Estimated by a model fitted to DFT

potassium(110)/barium oxide (110) (rock salt structure); estimated r2SCAN+rVV10 (remark: this method failed a lab check: a work of adhesion's change between two substrates); reversible work per unit area to separate the interface into two free surfaces: 0.58 J m⁻²